These calculated values have been blurred a little, so none is exact.

The approximate r2SCAN functional places the E_mig for 3D diffusion for migration of the Ge interstitial in GaP (No. 216, zinc-blende, net charge 0) at about 0.70 eV.
If you need the relative energy when substituting for Si in the first Si atomic layer (main interface site = 0) for substitutional Se on Ge or Si sites at the Ge/Si(111) interface (impurity sheet density 1.95×10¹⁴ cm⁻²), approximate r2SCAN gives 0.04 eV.
If you need the Schottky barrier Φn for ScNi₂Ga in contact with SiGe (110) (remark: this method failed its lab check), approximate r2SCAN with HSE06 band edges gives about 0.53 eV.
Density functional theory with approximate r2SCAN with HSE06 band edges puts the Schottky barrier Φn for Tm in contact with GaSb (110) (remark: this method failed a lab check: a barrier's change between two contacts on one III–V crystal; this method failed a lab check: a barrier's change between two nitrides or other such compounds on Si or Ge; 4f levels left out) at 0.1 eV.
System: BiTeI on HfNCl; functional: approximate r2SCAN+rVV10 with HSE06 band edges; CBM of BiTeI relative to HfNCl: -0.97 eV.
For reference, the approximate HSE06 pairing energy for neutral defects (positive if bound) for a Ge-on-Si substitution next to a F-on-C substitution in 4H-SiC is 0.48 eV.
The VBM of PbHf₀.₂₅Sn₀.₇₅O₃ relative to KTa₀.₂₅Nb₀.₇₅O₃ that approximate dielectric-dependent hybrid with spin–orbit coupling assigns to the interface of PbSn₀.₇₅Hf₀.₂₅O₃ with KNb₀.₇₅Ta₀.₂₅O₃ (substrate: KTa₀.₂₅Nb₀.₇₅O₃(001)) is 0.52 eV.
Evaluating the CBM of CdS relative to HfO₂ for P63mc CdS(10-10) on P21/c HfO2(11-1) with approximate r2SCAN+rVV10 with HSE06 band edges gives about -1.24 eV.
Modelling a Σ5(210) iridium grain boundary with oxygen occupying interstitial position 1 with approximate r2SCAN, one finds that the ΔE_seg per defect is -1.84 eV.
With exchange and correlation described by approximate r2SCAN+rVV10, the interface separation energy for the orthorhombic SrSi₆N₈ (010)/triclinic In₄Sn₃O₁₂ (001) interface is 2.95 J/m^2.
With approximate r2SCAN, the upper bound for the barrier height of long-range 3-D migration for migration of the F interstitial in La₂O₃ (No. 164, hexagonal, singly negative) is about 1.84 eV.
In approximate PBE0, the (2-/0) defect level above the top of the valence band associated with Si on Hf's site next to Si on Hf's site in HfO2 (Pca21) is about 4.69 eV.
For a Si-on-Hf substitution next to a Nb-on-Hf substitution in m-HfO₂, approximate PBE0 gives the (3-/2-) defect level above the top of the valence band as 5.25 eV.
Evaluating the migration energy (Em) parallel to [0 0 1] for Cr migration by the interstitial mechanism in SiO2 (P3221, α-quartz, charge +2, unpaired electrons: 4) with approximate r2SCAN gives 0.52 eV.
Checked the approximate HSE06 pairing energy for (V_{Ga}–V_{N})²⁻ formed from V_{Ga}³⁻ + V_{N}⁺ (positive if bound) for a N vacancy next to a Ga vacancy in α-GaN and got about 3.21 eV.
Within approximate r2SCAN+rVV10, the interface separation energy for the orthorhombic Ca₃SiO (100)/cubic BAs (110) interface comes to 0.88 J/m^2.
For reference, the approximate HSE06 pairing energy for n-type limit, EF = Ec (positive if bound) for a La-on-Hf substitution next to an Al-on-Si substitution in hafnon (HfSiO₄) (remark: Al_Si–La_Hf can rearrange into a lower defect) is -0.4 eV.
Going by approximate r2SCAN+rVV10, the interface separation energy for the tetragonal CdSnAs₂ (101)/monoclinic Al₂O₃ (100) interface should be 0.46 J/m^2.
